Within ML-HSE, amorphous Si15As9Te76 (remark: a learned potential made the glass) is found to have an estimated band gap excluding tail states of 1.43 eV.

Within ML-r2SCAN+rVV10 with HSE06 band edges, a cubic CsCl (110)/orthorhombic CaTiO3 (010) stack, coincidence cell 3 is found to have a valence band lineup (CsCl measured from CaTiO3) of -0.36 eV.

Within ML-HSE, NaCe(SO4)2·H2O (space group No. 152) is found to have an estimated energy band gap of 4.93 eV.

Within ML-r²SCAN, Ba9Mg4Sn12Te3 (space group No. 59) is found to have an E_form of -0.95 eV/atom.